At the ML-r2SCAN+rVV10 level, Ge16H12FeO2Se (P-1) shows an electron band mass of 1.11 m₀. At the ML-r2SCAN meta-GGA level, LaYIn2 (Pmmm) shows a formation enthalpy of -0.61 eV per atom. At the ML-r2SCAN meta-GGA level, the Y-Sc-Mg compound Y12ScMg45 (R-3m, no. 166) shows an estimated E_gap of 0.00 eV. According to ML-r2SCAN+rVV10 with HSE06 band edges, Ir(001) on top of YVO4(100) has an n-type barrier height of 0.77 eV. According to ML-r2SCAN meta-GGA, SrYSc2Se4 (P2/m) has a shear modulus of elasticity of 41.2 GPa. At the ML-r2SCAN+rVV10 level, the (010) surface of As1 S2 Sr4 (Cmcm, no. 63) shows a surface energy per unit area of 0.72 J/m2. At the ML-r2SCAN meta-GGA level, Ca6Cu3N5 (calcium copper nitride) (P4_2mc, no. 105) shows an electron band mass of 0.69 m₀. According to ML-DFT (PBEsol), the Ca-Sc-Al-Ag compound CaSc3Al9Ag19 (P4/mmm, no. 123) has a bulk modulus B of 101 GPa. At the ML-r2SCAN+rVV10 with HSE06 band edges level, a vacant selenium site in P2 S2 Se1 (P2_1/c, no. 14) (in the growth that favours it most) (remark: further charges may be stable) shows a formation energy (E_F = E_g/2) of 1.33 eV. At the ML-r2SCAN+rVV10 level, amorphous In52Ag40Si8 oxide (remark: a learned potential made the glass) shows a density (d) of 6.82 g/cm3. At the ML-r2SCAN+rVV10 level, Al(001) on Pt2Si(100) (ThH2 structure) (remark: this method failed a lab check) shows an ideal work of separation of 3.22 J/m2. At the ML-r2SCAN+U and HSE06 level, Ba3 C1 O12 Pd3 Rh1 (P-3m1, no. 164) shows a high-frequency relative permittivity of 6.10. At the ML-r2SCAN meta-GGA level, Sc2LiGe2 (scandium lithium germanide) (Immm, no. 71) shows an estimated E_gap of 0.00 eV. At the ML-r2SCAN and HSE06 level, CuF2 (copper fluoride) (Pbca, no. 61) shows a static dielectric constant κ of 5.73. According to ML-r2SCAN+rVV10, Rb4TlCl5 (rubidium thallium chloride) (I4/m, no. 87) (at 300 K) has a lattice thermal conductivity κ_l in the absence of isotopic disorder of 0.88 W/(m K). According to ML-r2SCAN meta-GGA, Cu3Co on amorphous ZrO2 (remark: a learned potential made the glass) has a W_sep (unrelaxed) of 1.30 J/m2.